Estimated by a model fitted to DFT

formula  system  theory  remark  location of ε(+1/0) above the valence band edge [eV]
baddeleyite-type HfO2  complex of Mo occupying one Hf site and Sn substituting for Hf at nearest-neighbour separation  estimated HSE06  shallow levels aren't counted  3.28